Surrogate-model predictions

[estimated r2SCAN+rVV10] rhombohedral RbTmO2 (10-14)/trigonal BeF2 (10-11) junction: work of interfacial separation = 0.8 J m⁻²
[estimated r2SCAN+rVV10] Fm-3m YSe(100) on Pm-3m SrTiO3(100) (remark: this method failed a lab check: work of separation): work of interfacial separation = 2.5 J m⁻²
[estimated r2SCAN+rVV10] tetragonal Y2BiO2 (001)/cubic CoAl2O4 (110) junction (remark: this method failed a lab check: work of separation): work of interfacial separation = 2.3 J m⁻²
[estimated r2SCAN+rVV10] cubic Ca3SnO (100)/cubic OsSi (100) junction: work of interfacial separation = 2 J m⁻²